interface of BaSn0.25Ti0.75O3 with SrTiO3 on a (001) SrTiO3 substrate by an ML model of a dielectric-dependent hybrid with spin–orbit coupling (remark: this method failed a lab check) -> conduction band offset E_c(SrTiO3) − E_c(BaSn0.25Ti0.75O3) 0.16 eV
SnOs2SiS4 [#194] by ML-r2SCAN meta-GGA -> shear modulus G 56 GPa
glassy Ge0.29Sb0.21Se0.5 by ML-r2SCAN+rVV10 (remark: a learned potential made the glass) -> modulus of elasticity 24.9 GPa
Ti5GeW3C7 (112) surface [#2] by ML-r2SCAN meta-GGA -> WF 4.06 eV
Li3LaBi2S6 [C2/m] by ML-r2SCAN+rVV10 -> B_0 50.3 GPa
glassy Hf0.44Ti0.4Ca0.16O1.84 by ML-r2SCAN meta-GGA (remark: a learned potential made the glass) -> static relative permittivity 21.1
a-SiO2/(Sn,Dy)O_x/a-HfO2 (Sn:Dy = 75:25 in the interlayer) by ML-r2SCAN meta-GGA (remark: a learned potential made the glass; this method failed a lab check; the HfO2 is largely crystalline) -> threshold voltage shift -0.101 V
bilayer of PdTeS by ML-r2SCAN+rVV10 (remark: this method failed a lab check) -> work of separation 0.546 J/m2
NH4MnO4 [#88] by ML-r2SCAN+rVV10 -> electron effective mass 4.2 m₀
GaSb/In0.4375Ga0.5625As0.0625Sb0.9375 on GaSb(001) by ML-HSE06 with spin–orbit coupling (remark: this method failed a lab check) -> conduction band offset E_c(In0.4375Ga0.5625As0.0625Sb0.9375) − E_c(GaSb) -0.19 eV
orthorhombic Ba2ZnBi2(110) with a cubic SrF2(110) overlayer by ML-r2SCAN+rVV10 with HSE06 band edges -> valence band offset E_v(SrF2) − E_v(Ba2ZnBi2) -7.12 eV
AgZnInSe3 [#20], neutral Ag-site vacancy (VAg), Ag-rich conditions by ML-r2SCAN+rVV10 -> E_form 0.74 eV
Hg2ZnO3 (100) surface [#15], from the bulk band edges by ML-r2SCAN+rVV10 -> VBM depth below vacuum 5.85 eV
crystalline Ta3ZrN4 on amorphous HfSiO4 with 2 O/nm² between them by ML-r2SCAN meta-GGA (remark: a learned potential made the glass) -> unrelaxed work of adhesion 1.17 J/m2
interface of KSbO3 with Ba0.5Ca0.5SnO3 on a (001) La0.5Bi0.5ScO3 substrate by an ML model of a dielectric-dependent hybrid with spin–orbit coupling (remark: this method failed a lab check) -> conduction band offset E_c(Ba0.5Ca0.5SnO3) − E_c(KSbO3) 2.40 eV
interface of β-Al1.25Ga0.75O3 with β-Al0.75In0.5Ga0.75O3 on a (010) β-Ga2O3 substrate by an ML model of a dielectric-dependent hybrid with spin–orbit coupling (remark: this method failed a lab check) -> valence band offset E_v(β-Al1.25Ga0.75O3) − E_v(β-Al0.75In0.5Ga0.75O3) -0.10 eV
BiIn2CrO6 [#146] by ML-r2SCAN+U -> effective mass of a hole (m*_h) 4.0 m₀
MoSi2-type TaNi2(110) on trigonal HfS2(0001) by ML-r2SCAN+rVV10 with HSE06 band edges (remark: this method failed a lab check) -> n-type SBH 0.25 eV
Li2Ba3Te2F4 (105) surface [#139] by ML-r2SCAN meta-GGA -> VBM depth below vacuum 3.72 eV
CuBe2O2F [#6] by ML-r2SCAN+U+rVV10 -> B_0 140 GPa
glassy SiTiYOxNy (Si:Ti:Y = 49:26:25, O:N = 85:15) by ML-r2SCAN meta-GGA (remark: a learned potential made the glass) -> formation energy -2.89 eV per atom
amorphous Si69Ge31 oxide by ML-r2SCAN+rVV10 (remark: a learned potential made the glass) -> mass density (ρ) 2.67 g/cm³
GaSbSe [#8] by ML-r2SCAN and r2SCAN+rVV10 -> static dielectric constant κ 11.1
bilayer of TaPtTe5 by ML-r2SCAN+rVV10 (remark: this method failed a lab check) -> work of separation 0.348 J/m2